Properties predicted by machine learning for known or invented materials (not simulated directly).

ML-DFT-r2SCAN run on Sr4Ta2WO12 [R3m], T/K = 300 finished: lattice thermal conductivity κ_l in the absence of isotopic disorder = 2.2 W/(m·K)
ML-DFT-r2SCAN run on KNbSe2 [P63/mmc], at 300 K finished: lattice thermal conductivity κ_l in the absence of isotopic disorder = 8 W/(m·K)
ML-r2SCAN+rVV10 run on ZrOSe [P4/nmm], temperature: 300 finished: average lattice thermal conductivity κ_L at 300 K without isotope scattering (Boltzmann transport equation, r2SCAN) = 15 W/(m·K)
ML-r2SCAN+rVV10 run on Ba6Pd4Se7S5 [P63] finished: average lattice thermal conductivity κ_L at 300 K without isotope scattering (Boltzmann transport equation, r2SCAN) = 0.8 W/(m·K)
ML-DFT-r2SCAN run on Sr2Al2Se5 [C2/c], T/K = 300 finished: lattice thermal conductivity κ_l in the absence of isotopic disorder = 0.9 W/(m·K)
ML-DFT-r2SCAN run on calcium magnesium silicide (CaMgSi) [Pnma], T/K = 300 finished: lattice thermal conductivity κ_l in the absence of isotopic disorder = 6 W/(m·K)
ML-DFT-r2SCAN run on MgSnP2 [Pmc21], at 300 K finished: lattice thermal conductivity κ_l in the absence of isotopic disorder = 24 W/(m·K)
ML-r2SCAN+U run on LaMgTa3O8 [P63/mmc], T/K = 300 finished: lattice thermal conductivity κ_l in the absence of isotopic disorder = 9 W/(m·K)
ML-DFT-r2SCAN run on LiBa3Ge2N5 [C2/c] finished: average lattice thermal conductivity κ_L at 300 K without isotope scattering (Boltzmann transport equation, r2SCAN) = 1.4 W/(m·K)
ML-r2SCAN+rVV10 run on PbLa10S16 [P-4] finished: average lattice thermal conductivity κ_L at 300 K without isotope scattering (Boltzmann transport equation, r2SCAN) = 1.3 W/(m·K)
ML-r2SCAN+U run on TmWO4Cl [P-1], T/K = 300 finished: lattice thermal conductivity κ_l in the absence of isotopic disorder = 2.3 W/(m·K)
ML-DFT-r2SCAN run on Mg2Mo3O8 [P63mc], T/K = 300 finished: lattice thermal conductivity κ_l in the absence of isotopic disorder = 17 W/(m·K)
ML-r2SCAN+U run on Gd2Mg7V2O13 [Fm-3m], T/K = 300 finished: lattice thermal conductivity κ_l in the absence of isotopic disorder = 6 W/(m·K)
ML-DFT-r2SCAN run on In2HfO5 [P1], T/K = 300 finished: lattice thermal conductivity κ_l in the absence of isotopic disorder = 4 W/(m·K)
ML-DFT-r2SCAN run on LiCuHgSiSe4 [I-4] finished: average lattice thermal conductivity κ_L at 300 K without isotope scattering (Boltzmann transport equation, r2SCAN) = 1.3 W/(m·K)
ML-DFT-r2SCAN run on MgZn2Se3 [Cc] finished: average lattice thermal conductivity κ_L at 300 K without isotope scattering (Boltzmann transport equation, r2SCAN) = 12 W/(m·K)
ML-DFT-r2SCAN run on Sn2InFeS4 [Cc] finished: average lattice thermal conductivity κ_L at 300 K without isotope scattering (Boltzmann transport equation, r2SCAN) = 0.8 W/(m·K)
ML-DFT-r2SCAN run on AgAlCdGeSe4 [I-4] finished: average lattice thermal conductivity κ_L at 300 K without isotope scattering (Boltzmann transport equation, r2SCAN) = 0.9 W/(m·K)
ML-r2SCAN+rVV10 run on Cs2RbLiNi3Te8Rh2 [P2/c], temperature: 300 finished: average lattice thermal conductivity κ_L at 300 K without isotope scattering (Boltzmann transport equation, r2SCAN) = 0.8 W/(m·K)
ML-DFT-r2SCAN run on Cs2MgHfTe4 [I-42m] finished: average lattice thermal conductivity κ_L at 300 K without isotope scattering (Boltzmann transport equation, r2SCAN) = 0.6 W/(m·K)
ML-DFT-r2SCAN run on Cu4CaZnSn2S8 [P-42m], T/K = 300 finished: lattice thermal conductivity κ_l in the absence of isotopic disorder = 4 W/(m·K)
ML-r2SCAN+rVV10 run on Na4In4TeSe4S3 [Cc] finished: average lattice thermal conductivity κ_L at 300 K without isotope scattering (Boltzmann transport equation, r2SCAN) = 0.8 W/(m·K)
ML-DFT-r2SCAN run on Na2Zn3Ge3P4S4 [P-4], temperature: 300 finished: average lattice thermal conductivity κ_L at 300 K without isotope scattering (Boltzmann transport equation, r2SCAN) = 2.9 W/(m·K)
ML-r2SCAN+rVV10 run on LiTlZrBr6 [P-31c], T/K = 300 finished: lattice thermal conductivity κ_l in the absence of isotopic disorder = 0.4 W/(m·K)